Neural-network predictions (not calculations):

RbZnF₃ (Pm3̄m, no. 221), molybdenum replacing zinc (Mo(Zn)) | ML-r2SCAN with HSE06 band edges (remark: further charges may be stable) | (+1/0) CTL below the CBM 1.97 eV
La₃Ta₂S (P3̄m1, no. 164) | ML-DFT (r2SCAN) | volume per atom 27.3 Å^3/atom
SrHgY4S8 (R3m) | ML-r2SCAN+rVV10 | predicted direct-gap volume deformation potential a_V -0.44 eV
InGaAs (In fraction 0.875)/InAlAs (In fraction 0.3125) heterojunction, (001) orientation, at the in-plane lattice constant of In₀.₁₂₅Al₀.₈₇₅Sb | ML-HSE06 + spin-orbit coupling | predicted band gap E_g of the second layer 0.84 eV
Rb2KBa2W2O8(VO4) (P-1) | ML-r2SCAN0, of the electrons alone, at long wavelengths | index of refraction (n) 1.625
Sm2HfZn6 (Imma) | ML-DFT (r2SCAN) | ε_2 at 1.25 eV excluding the intraband (Drude) term 27.5
Na₂La₂CuSnF₁₄ (P1, no. 1) | ML-DFT (r2SCAN) | density ρ 4.58 g/cc
Si0.34375Ge0.65625/In0.4375Ga0.5625As0.3125P0.6875 on InAs(001) | ML-HSE06 + spin-orbit coupling | predicted band gap E_g of the first layer 0.162 eV